formula & space group & system & method & remark & result \\
\hline
Na4Al3Ge3O12I sodalite & - & - & ML-r2SCAN meta-GGA & - & ε_∞ 2.45 \\
amorphous gallium-antimony-selenium-sulfur (32 at.% Ga, 18 at.% Sb, 9 at.% Se and 41 at.% S) & - & - & ML-r2SCAN+rVV10 & a learned potential made the glass & mass density ρ_m 4.28 g cm⁻³ \\
Ho3Ga13S24 & C2 & - & ML-HSE06 hybrid DFT & - & ε_∞ 5.41 \\
RhIrGa4 & I41/amd & neutral missing Ga atom (VGa), Ga-rich growth conditions & ML-r2SCAN meta-GGA & - & energy of formation 1.53 eV \\
Sc2TaWC4 & P2/m & (001) surface plane & ML-r2SCAN meta-GGA & - & surface energy γ 2.42 J/m2 \\
SrGa2O4 (strontium gallate) & P21/c & Si atom occupying a Ga lattice site (SiGa) & ML-HSE06 hybrid DFT & further charges may be stable & (+1/0) charge transition level above the VBM 4.86 eV \\
Cu6Al3Si & R3m & - & ML-r2SCAN meta-GGA & - & Drude plasma frequency 5.91 eV \\
CsLaSeSO6 & C2/c & - & ML-HSE06 hybrid DFT & - & predicted band gap E_g 5.98 eV \\
Zn(N2H5)2(SO4)2 & P-1 & - & ML-HSE06 hybrid DFT & - & ε_∞ 2.50 \\
BaCa5Te6 & C2/m & La atom occupying a Ba lattice site (LaBa) & ML-HSE06 hybrid DFT & further charges may be stable & (+1/0) charge transition level above the VBM 2.26 eV \\
Sr2La8AlGaSi3Pd4 & P1 & - & ML-r2SCAN meta-GGA & - & shear modulus μ 21.5 GPa \\
orthorhombic CaB2O4(001) deposited on hexagonal Pt2Ge(10-10) & - & - & ML-r2SCAN+rVV10 & this method failed a lab check & ideal work of separation 0.65 J/m2 \\
Nb & P63/mmc & dilute Ru solute & ML-r2SCAN meta-GGA & - & solution energy E_sol (elemental solute reference) -0.61 eV \\
WReON3H2 & Pm & neutral missing O atom (VO), O-rich growth conditions & ML-r2SCAN meta-GGA & - & energy of formation 4.50 eV \\
DyYTh6Pd24 & Pmm2 & - & ML-r2SCAN meta-GGA & 4f levels left out & predicted band gap E_g 0.00 eV \\
Cs3Ti3Al3As3P7S37 & P63 & neutral missing S atom (VS), S-rich growth conditions & ML-r2SCAN+rVV10 & - & energy of formation 0.67 eV \\
AcMoO4Br & Pmm2 & Mo diffusion via vacancies, ion charge: 1, path: the easiest & ML-HSE06 on a learned potential's paths & - & activation barrier for hopping 2.11 eV \\
KSr7Al4Nb4O24 & P-43m & paired K-on-O and O-on-K antisites, charge: 0 & ML-r2SCAN meta-GGA & - & formation energy of a pair of neighbouring anti-site defects 6.20 eV \\
Si(001) with a ScAs overlayer, with Al segregation & - & - & ML-r2SCAN meta-GGA & - & interfacial energy 1.22 J/m2 \\
P2/c ZnWO4(110) on F-43m BN(100) & - & - & ML-r2SCAN+rVV10 & this method failed a lab check & ideal work of separation 2.58 J/m2 \\
KReO2F4 & P-421m & - & ML-r2SCAN+rVV10 & - & effective mass of electrons 28 m_e \\
Os in Au at 400 K & - & - & ML-r2SCAN meta-GGA & - & ΔG_seg (bulk → GB) -0.11 eV \\
La6Ni3Sn6Pd2 & P4/nbm & - & ML-r2SCAN meta-GGA & - & Drude plasma frequency 2.15 eV \\
rhombohedral NaTmS2(0001)/hexagonal CuScO2(11-20) junction & - & - & ML-r2SCAN+rVV10 with HSE06 band edges & 4f levels left out & ΔE_v (NaTmS2 relative to CuScO2) -0.10 eV \\
monolayer HfS2 on TiSe2 & - & - & ML-r2SCAN+rVV10 with HSE06 band edges & this method failed a lab check & n-type SBH 0.58 eV \\
Nb4ReB3 & I4/mcm & (210) surface plane & ML-r2SCAN meta-GGA & - & work function φ 4.20 eV \\
amorphous Zn62In17Mg16Ga5 oxide & - & - & ML-r2SCAN+rVV10 & a learned potential made the glass & elastic modulus 100 GPa \\
Ca5CdWO6F6 & P1 & - & ML-r2SCAN meta-GGA & - & ε_∞ 3.13 \\
Ba2Ca4InO8 & P21/c & (100) surface & ML-r2SCAN meta-GGA & - & surface energy γ 0.73 J/m2 \\
Cs3TlNp2S6 & C2/m & - & ML-r2SCAN+rVV10 & - & hole effective mass 2.51 m_e \\
amorphous Si33.6Sc3.7O42.6N20.1 & - & - & ML-r2SCAN meta-GGA & a learned potential made the glass & predicted band gap (tail states included) 3.24 eV \\
amorphous Sn31Te69 & - & - & ML-r2SCAN+rVV10 & a learned potential made the glass & elastic modulus 23.3 GPa \\